CaScFeCrO6 in Pc, monoclinic was studied in ML-r2SCAN+U and HSE06, where its highest polar LO phonon frequency equals 756 cm^-1.
NaLi2LaP2O8 in P-1, triclinic was studied in ML-r2SCAN meta-GGA, where its highest polar LO phonon frequency equals 1160 cm^-1.